Machine-learning estimates, not calculations

Crystal, Theory, Remark, Work of separation (WoS) [J m-2]
P6_3/mmc copper(II) sulfide (0001) on C2/m Ni3Sn4(100), ML-estimated r²SCAN+rVV10, -, 1.95
P4/mmm CuAu(001) on P6_3/mmc copper scandium oxide (10-10), ML-estimated r²SCAN+rVV10, this method failed a lab check: work of separation, 1.53